At the ML-r²SCAN+rVV10 level, glassy (Al$_2$O$_3$)$_{0.653}$(SiO$_2$)$_{0.215}$(WO$_3$)$_{0.132}$ (remark: a learned potential made the glass) shows a dens. of 3.5 g/cm^3. According to ML-r²SCAN+rVV10, glassy Ge$_{34}$Sb$_{10}$Te$_{22}$Se$_{34}$ (remark: a learned potential made the glass) has a dens. of 5.1 g/cm^3. At the ML-r²SCAN+rVV10 level, amorphous Zn53W35Si12 oxide (remark: a learned potential made the glass) shows a dens. of 5.5 g/cm^3. According to ML-r²SCAN+rVV10, amorphous Si39B31Ni23Fe7 oxynitride with 26% N (remark: a learned potential made the glass) has a dens. of 2.9 g/cm^3. At the ML-r2SCAN level, melt-quenched amorphous Co$_{82}$Hf$_{10}$B$_8$ (remark: a learned potential made the glass) shows a dens. of 9.8 g/cm^3. According to ML-r²SCAN+rVV10, glassy Si$_{0.52}$Al$_{0.48}$O$_{1.032}$N$_{0.486}$ (remark: a learned potential made the glass) has a dens. of 2.9 g/cm^3. At the ML-r²SCAN+rVV10 level, glassy (SnO$_2$)$_{0.438}$(SiO$_2$)$_{0.379}$(Ga$_2$O$_3$)$_{0.183}$ (remark: a learned potential made the glass) shows a dens. of 4.7 g/cm^3. At the ML-r²SCAN+rVV10 level, amorphous Hf27Te60S13 (remark: a learned potential made the glass) shows a dens. of 6.8 g/cm^3. According to ML-r²SCAN+rVV10, glassy (Bi$_2$O$_3$)$_{0.423}$(In$_2$O$_3$)$_{0.333}$(SnO$_2$)$_{0.198}$(Y$_2$O$_3$)$_{0.045}$ (remark: a learned potential made the glass) has a dens. of 7.5 g/cm^3. At the ML-r²SCAN+rVV10 level, amorphous Zr40Pb35Hf25 oxide (remark: a learned potential made the glass) shows a dens. of 7.4 g/cm^3. According to ML-r²SCAN+rVV10, glassy (La$_2$O$_3$)$_{0.295}$(Al$_2$O$_3$)$_{0.27}$(SiO$_2$)$_{0.361}$(B$_2$O$_3$)$_{0.074}$ (remark: a learned potential made the glass) has a dens. of 4.3 g/cm^3. According to ML-r²SCAN+rVV10, glassy La$_{28}$Ge$_{12}$Se$_{60}$ (remark: a learned potential made the glass) has a dens. of 5.5 g/cm^3.